Surrogate-model predictions

ML-predicted r2SCAN+rVV10 run on La2Zr2O7(110) covered by PtIn2(110) (remark: this method failed a lab check: work of separation) finished: separation work = 0.61 J/m²
ML-predicted r2SCAN+rVV10 run on Sc5Ge3(10-11) covered by Cu(100) finished: separation work = 2.51 J/m²
ML-predicted r2SCAN+rVV10 run on interface between RuAl(110) and SrMoO4(001) (scheelite structure) (remark: this method failed a lab check: a work of adhesion's change between two substrates) finished: ideal work of separation (W_sep) = 0.9 J/m²
ML-predicted r2SCAN+rVV10 run on LaSn3(110) covered by ScPt3(100) finished: separation work = 2.95 J/m²
ML-predicted r2SCAN+rVV10 run on SiO2(100) [I-42d] covered by ScAlO3(100) finished: separation work = 3.29 J/m²
ML-predicted r2SCAN+rVV10 run on MgWO4(010) covered by hexagonal La(0001) (remark: this method failed a lab check: work of separation) finished: separation work = 1.16 J/m²
ML-predicted r2SCAN+rVV10 run on Pa-3 PtAs2(100) on I-42d MgSiAs2(101) finished: separation work = 1.13 J/m²
ML-predicted r2SCAN+rVV10 run on Imm2 Cu2GeTe3(010) on P42/mnm RuIn3(001) (remark: this method failed a lab check: work of separation) finished: separation work = 1.01 J/m²